Surrogate-model predictions

InGaSb₂(100) (P-4m2) [zincblende (110)] with a SrCaSn(100) (Pnma) overlayer | estimated r2SCAN+rVV10 | separation work 1 J/m2
TiW(110) (Fd-3m) [bcc (110)] with a MgCu₂(100) (Fd-3m) overlayer | estimated r2SCAN+rVV10 | separation work 3.3 J/m2
Mo(110)/NiSi₂(110) stack | estimated r2SCAN+rVV10 (remark: this method has passed no lab check, and failed one on pairs that react) | ideal work of separation (W_sep) 4.4 J/m2
P63/mmc BaAgP(10-12) on P21/c As2Se3(010) | estimated r2SCAN+rVV10 | separation work 0.9 J/m2
V₆C₅(0001) (P3₁12) with a HfGe₂(010) (Cmcm) overlayer | estimated r2SCAN+rVV10 | separation work 4 J/m2
NiSi(001) (Pnma) with a LuIr₂(100) (Fd-3m) overlayer | estimated r2SCAN+rVV10 | separation work 4.6 J/m2
Fm-3m HfB12(100) on Pm-3m ThTe(110) | estimated r2SCAN+rVV10 | separation work 2.9 J/m2
Im-3m Mo(111) on F-43m GaAs(111)B | estimated r2SCAN+rVV10 (remark: this method failed a lab check: work of separation) | separation work 3.3 J/m2
AgAlTe₂(110) (I-42d) with a ScPdSb(110) (F-43m) overlayer | estimated r2SCAN+rVV10 | separation work 1.5 J/m2
Pnma NaMgF3(010) on P4/nmm PbBrF(001) | estimated r2SCAN+rVV10 | separation work 0.2 J/m2
Li(110)/LaInO₃(010) stack | estimated r2SCAN+rVV10 (remark: this method failed a lab check: a work of adhesion's change between two substrates) | ideal work of separation (W_sep) 3.4 J/m2
HgF₂(110) (Fm-3m) with a Pt₂Si(112) (I4/mmm) overlayer | estimated r2SCAN+rVV10 (remark: this method failed a lab check: work of separation) | separation work 2.3 J/m2
Re(0001)/BaF₂(110) stack | estimated r2SCAN+rVV10 (remark: this method failed a lab check: a work of adhesion's change between two substrates) | ideal work of separation (W_sep) 0.4 J/m2
TaTe₄(100) (P4/mcc) with a Pt₂Ge(10-10) (P-62m) overlayer | estimated r2SCAN+rVV10 | separation work 1.2 J/m2
CuAu(101)/LaGaO₃(120) stack | estimated r2SCAN+rVV10 (remark: this method failed a lab check: a work of adhesion's change between two substrates) | ideal work of separation (W_sep) 0.9 J/m2
TaMoN(001) (P4/nmm) with a Pb(100) (Fm-3m) overlayer | estimated r2SCAN+rVV10 | separation work 1.1 J/m2